monoclinic MgBeTe2 in Pm, #6
functional: ML-r2SCAN+rVV10 and r2SCAN
effective longitudinal optical phonon frequency: 42.9 meV

tetragonal Ta2Ag2Sb2O11 in I-4, #82
functional: ML-DFT-r2SCAN
effective longitudinal optical phonon frequency: 58.2 meV